Formula; Space group; System; Method; Remark; Result
Ag2In2OS3; C2; neutral Ag vacancy, Ag-rich; ML-r2SCAN+rVV10; -; formation energy 0.89 eV
Pr5Sb2Mo3O20; P2_1/c; -; ML-PBEsol+U, on the structure from r2SCAN+U; -; electronic permittivity 5.04
TiCuAg4; Pmmm; -; ML-r²SCAN; -; bulk modulus 115 GPa
R-3m YOF(0001) on I41/amd LuVO4(110); -; -; ML-r2SCAN+rVV10; this method failed a lab check; work of separation 1.07 J/m²
La14Ti3Nb2V9Si18; P4mm; -; ML-r²SCAN; without LO-TO splitting; highest zone-center phonon 382 cm-1
InSr(BF4)F2; P1; -; ML-HSE; -; electronic permittivity 2.36
K3Na3Bi7Te14; R-3; (10-14) surface; ML-r2SCAN+rVV10; -; surface energy 0.35 J/m2
CeMnC2; P4/mmm; -; ML-r²SCAN; -; formation energy -0.15 eV/atom
F-43m InP(100) on P63/mcm Zr5Al3C(0001); -; -; ML-r2SCAN+rVV10; this method failed a lab check; work of separation 3.17 J/m²
β-tungsten; -; dilute solid solution of lanthanum; ML-r²SCAN; -; heat of solution from its element 5.23 eV
Sr3Si2As4; C2/c; at 300 K; ML-r²SCAN; -; isotopically pure lattice thermal conductivity 3.17 W/(m K)
Ba3Y4O9; Cmm2; -; an ML model of a calculation of effective masses (r2SCAN on HSE06's structure, without spin-orbit coupling); -; mean hole mass 4.3 mₑ
amorphous B53Ta19C22Ir6 at 2.484 g/cm³; -; -; ML-r²SCAN; a learned potential made the glass; static dielectric constant 16.9
amorphous Si0.65B0.19Al0.16O0.73N0.73; -; -; ML-r²SCAN; a learned potential made the glass; static dielectric constant 6.36
a-SiO2/thallium oxide/a-HfO2 heterostructure with an interlayer cation sheet density of 3.6×10¹⁴ cm⁻²; -; -; ML-r²SCAN; "a learned potential made the glass; this method failed a lab check; the HfO2 is largely crystalline"; threshold shift -1.157 V
Ca4LaGa5; P4/mmm; -; ML-r²SCAN; -; bulk modulus 44.0 GPa